Approximate values: calculated results with some random noise added.

The approximate HSE06 metastable (0/−) defect level above the top of the valence band for N on O's site next to a vacancy of Y in cubic Y2O3 (Ia-3) is 3.39 eV.
The metastable (+/0) defect level above the top of the valence band that approximate HSE06 assigns to a vacancy of N next to interstitial H in wurtzite AlN (P63mc) is 3.12 eV.
The approximate HSE06 value of the metastable (+/0) defect level above the top of the valence band for the aluminum–aluminum complex (Al_Zn–Al_Zn) in zinc-blende ZnS is 2.97 eV.
The metastable (0/−) defect level above the top of the valence band obtained with approximate HSE06 for the barium–carbon complex (Ba_Hf–C_O) in monoclinic HfO₂ is 3.01 eV.
For the metastable (2+/+) defect level above the top of the valence band for the aluminum–nitrogen complex (Al_La–N_O) in hexagonal La₂O₃, the approximate PBE0 value is about 3.15 eV.
Using approximate r2SCAN, we find that the metastable (2+/+) defect level above the top of the valence band for the vacancy–hydrogen complex (V_O–Hᵢ) in InGaZnO₄ (P2/m, an ordered alloy) is -0.6 eV.
For the carbon–vacancy complex (C_O–V_O) in HfO₂ (Pca2₁) (remark: the host may rearrange around C_O–v_O(+6); C_O–v_O(+6) may not be converged), the metastable (6+/5+) defect level above the top of the valence band at the approximate r2SCAN level of theory is about 2.4 eV.
For the indium–sulfur complex (In_Hf–S_O) in baddeleyite-type HfO₂ (remark: In_Hf–S_O(+5) can rearrange into a lower defect; In_Hf–S_O(+5) may not be converged; a level of In_Hf–S_O may be missing), the metastable (5+/4+) defect level above the top of the valence band at the approximate HSE06 level of theory is 2.73 eV.
Approximate HSE06 metastable (−/2−) defect level above the top of the valence band for the germanium–germanium complex (Ge_Al–Ge_Al) in wurtzite AlN (remark: the host may rearrange around Ge_Al–Ge_Al(-2)): 4.97 eV.
Based on approximate HSE06, the metastable (0/−) defect level above the top of the valence band for a vacancy of O next to interstitial H in theta-Al2O3 (C2/m) is estimated at about 5.1 eV.
In the case of the carbon–lanthanum complex (C_O–La_Hf) in monoclinic HfO₂ (P2₁/c), the metastable (4+/3+) defect level above the top of the valence band from approximate r2SCAN is 1.12 eV.
In approximate r2SCAN, the metastable (+/0) defect level above the top of the valence band associated with the sulfur–hydrogen complex (S_O–Hᵢ) in quartz (SiO₂) (P3₂21) is about 5.01 eV.
The approximate r2SCAN number for the metastable (2+/+) defect level above the top of the valence band of the chlorine–chlorine complex (Cl_Te–Cl_Te) in ZnTe (F4̄3m) is 0.85 eV.
The approximate r2SCAN prediction for the metastable (5+/4+) defect level above the top of the valence band of the carbon–zirconium complex (C_O–Zr_Hf) in ferroelectric orthorhombic HfO₂ (remark: the host may rearrange around C_O–Zr_Hf(+4); C_O–Zr_Hf(+4) may not be converged) is 0.8 eV.
[approximate HSE06] The metastable (3+/2+) defect level above the top of the valence band for the nitrogen–yttrium complex (N_O–Y_Hf) in HfO₂ (Pca2₁) is 0.84 eV.
For the gallium–silicon complex (Ga_Al–Si_Al) in theta-Al₂O₃, we find the approximate r2SCAN metastable (+/0) defect level above the top of the valence band to be about 5.67 eV.
